niobium vanadium phosphide (Nb$_7$VP$_{16}$) (I-4c2, no. 120), (001) surface plane by ML-r2SCAN → OH adsorption energy (r2SCAN) -0.51 eV
zirconium scandium molybdenum nitride (Zr$_9$Sc$_{12}$Mo$_4$N$_{26}$) (R-3m, no. 166), (10-14) surface plane by an ML model of the study of adsorption in HSE06 (starting from r2SCAN's structures) → DFT-HSE06 adsorption energy of atomic chlorine -2.28 eV
neodymium rhenium oxide (Nd$_2$ReO$_5$) (I4/m, no. 87), (101) surface plane by an ML model of the study of adsorption in HSE06 (starting from r2SCAN's structures) → DFT-HSE06 adsorption energy of atomic hydrogen -0.34 eV
Cu3Ir3S8 (R-3m), (0001) surface by ML-RPBE → DFT (RPBE) adsorption energy for H* -0.40 eV
Au4Fe3B5 (Pc), (100) surface by ML-RPBE → ΔE_CO* (RPBE) -0.65 eV
Ti$_2$CuGa$_5$ intermetallic (P4/mmm, no. 123), (201) surface plane by ML-RPBE → DFT (RPBE) adsorption energy for H* -0.17 eV
Ra2InNbO6 (P321), (11-21) surface by ML-RPBE → ΔE_OH* (RPBE) 0.34 eV
MoZr$_2$CN (Pmma, no. 51), (001) surface plane by ML-RPBE → DFT (RPBE) adsorption energy for N* 0.46 eV